Estimates, from a fitted model

Each compound, then its ML-estimated volume per atom [Å³/atom]
CoH6C6BrSSe3 [P-1, no. 2] is 15.15
F12 K1 V2 is 14.39
Ga4 O9 Sr3 is 14.60
K2Rb2Ba6As3Cl7 is 35.3
Ge1 Pt3 Tb1 is 17.58
GaSc2In4H4I3 [P-1] is 23.1
Pr2SiO4(GeN2) [P-1] is 13.96
F8 H4 N1 P4 S8 Tb1 is 18.08